Estimated by a model fitted to DFT

estimated r2SCAN run on Ge in Fd-3m, migration of interstitial Br, diamond-cubic, charge +3 finished: migration barrier = 1.71 eV
ML-estimated HSE06 run on 4H-SiC, Na_C-O_C pair finished: binding energy for E_F pinned at the valence band's top = -0.56 eV
ML-estimated HSE06 run on HfZrO4 in Pc, migration of interstitial Mn, ordered ferroelectric, charge +3 finished: rate-limiting migration barrier = 2.26 eV
surrogate HSE06 run on wurtzite AlN in P63mc, substitutional Be on the Al site directly beside the In-on-Al substitution finished: binding energy of the 0 complex = 0.09 eV
estimated HSE06 run on alpha-Al2O3, nearest-neighbour pair of Li substituting for Al and one Zn atom in place of a host Al atom finished: energy gain upon Li_Al(-1) + Zn_Al(-1) → Li_Al–Zn_Al(-2) = -0.07 eV
ML-HSE06 run on cubic diamond (C), Ga_C substitution paired with the carbon vacancy (remark: shallow levels aren't counted) finished: ε(+1/0) − E_V = 0.52 eV
ML-estimated HSE06 run on rhombohedral LaAlO3 in R-3c, substitutional Ta on the La sublattice beside an As atom occupying an Al site (remark: shallow levels aren't counted) finished: thermodynamic 0/-1 level above the valence band = 4.57 eV
surrogate HSE06 run on c-BN, Y at a site normally held by B with the Lu-on-B substitution as its nearest neighbour finished: fixed-charge binding energy for Lu_B(0) + Y_B(0) → Lu_B–Y_B(0) = 0.22 eV
ML-HSE06 run on bulk 2H-WS2, B occupying one W site immediately neighbouring Si occupying one W site finished: neutral complex dissociation energy = 0.56 eV
ML-predicted HSE06 run on beta-Ga2O3 in C2/m, complex of an Al atom occupying a Ga site and a K_Ga substitution (remark: shallow levels aren't counted) finished: -1/-2 charge-state transition energy above the VBM = 1.62 eV
ML-HSE06 run on bixbyite Sc2O3, complex of substitutional beryllium on the scandium sublattice and phosphorus replacing a scandium atom (remark: shallow levels aren't counted) finished: energy of the +2/+1 transition above the valence band top = 0.76 eV
estimated HSE06 run on ZrO2 in P42/nmc, Fe hopping via vacancies, tetragonal, on Zr's site, paired with a vacancy of Zr, charge 0 finished: hopping barrier for long-range diffusion = 3.22 eV
ML-HSE06 run on cubic GaP, substitutional magnesium on the gallium sublattice beside substitutional germanium on the gallium sublattice finished: binding energy (attraction positive) for Ge_Ga(+1) + Mg_Ga(-1) → Ge_Ga–Mg_Ga(0) = 0.37 eV
ML-estimated HSE06 run on wurtzite GaN, F substituting for N immediately neighbouring one N atom in an interstitial position finished: complex binding energy, F_N(+2) + N_i(0) → F_N–N_i(+2) = 0.75 eV
ML-HSE06 run on wurtzite ZnO, C on O's site next to interstitial Li (remark: shallow levels aren't counted) finished: +1/0 ionization level above the VBM = 1.41 eV
surrogate HSE06 run on diamond cubic Si in Fd-3m, nearest-neighbour configuration of the Pd-on-Si substitution and substitutional Al on the Si site finished: charge-conserving binding energy for Al_Si(-1) + Pd_Si(0) → Al_Si–Pd_Si(-1) = 0.58 eV